# Values estimated by a neural network for real and hypothetical materials (not first-principles results)

The (110) surface of LaCu7 [Fm-3m] was studied in an ML model of the study of adsorption in HSE06 (starting from r2SCAN's structures), where its adsorption energy of H by HSE06 equals -0.6 eV.